Estimated by a model fitted to DFT

formula & theory & remark & work of separation [J/m²] \\
\hline
R-3m Bi(0001) on Pm-3m ScAl3(110) & ML-r²SCAN+rVV10 & - & 1.16 \\
CoAl(110) [Pm-3m] on top of Mo$_{3}$Ga(110) [Pm-3n] & ML-r²SCAN+rVV10 & - & 4.67 \\
HfSiS(001) [P4/nmm] on top of Ir$_{2}$Si(100) [Pnma] & ML-r²SCAN+rVV10 & - & 1.85 \\
TiSi(110) [Pnma] on top of Li(110) [Im-3m] & ML-r²SCAN+rVV10 & - & 1.87 \\
CuGaS$_{2}$(101) [I-42d] on top of LiZnP(110) [F-43m] & ML-r²SCAN+rVV10 & - & 0.99 \\
Ti$_{2}$GaC(0001) [P6$_{3}$/mmc] on top of ThN(100) [Fm-3m] & ML-r²SCAN+rVV10 & - & 2.39 \\
MgSiN$_{2}$(100) with a Cu(001) overlayer & ML-r²SCAN+rVV10 & this method failed its lab check & 1.92 \\
Pbam Ru5Si3(110) on F-43m GaAs(110) & ML-r²SCAN+rVV10 & this method failed a lab check: work of separation & 2.52 \\
LiCl(110) with an Al(111) overlayer & ML-r²SCAN+rVV10 & this method failed a lab check: a work of adhesion's change between two substrates & 0.28 \\
LiNbO$_{3}$(11-20) [R3c] on top of Zn$_{2}$V$_{2}$O$_{7}$(111) [C2/m] & ML-r²SCAN+rVV10 & - & 1.63 \\
PtSi(100) [Pnma] on top of V$_{2}$O$_{5}$(001) [P2$_{1}$/m] & ML-r²SCAN+rVV10 & this method failed a lab check: work of separation & 1.64 \\
R-3m Bi(01-12) on Fm-3m Li2S(111) & ML-r²SCAN+rVV10 & this method failed a lab check: work of separation & 0.25 \\